Estimates, from a fitted model

compound | ML-estimated highest phonon frequency [cm-1]
Y2MnTe4, 190
Ag$_3$Zn$_2$O$_4$, 610
Y$_9$Cr$_2$Rb$_3$, 190
Mn$_{0.71}$Ba$_{0.29}$GeO$_3$, 880
Na2YSn2F13, 650
Sr$_2$Ni$_{0.9}$Fe$_{0.1}$TeO$_6$, 760
NbBr2O, 640
Cu$_2$CoSr$_2$HoO$_7$, 640
Hf$_{0.11}$Zr$_{0.89}$SiO$_4$, 1000
Ta$_5$Sr$_3$PO$_{14}$, 890
Gd$_2$SBr$_4$, 280
CrGeS$_3$, 440
HfBr$_4$, 260
Re$_3$Si$_7$, 450
Pd$_5$As$_4$, 240
cubic I$_3$KMn (No. 221), 180
Ga$_3$LaSi, 330
Cr$_2$YO$_5$, 740
FeSrC$_2$, 1200
WNb$_2$Sr$_5$O$_{13}$, 910
Sm$_2$P$_4$O$_{13}$, 1200
Co$_2$S$_3$, 400
AlBi2ClO4, 700
La$_3$MoI$_3$O$_6$, 830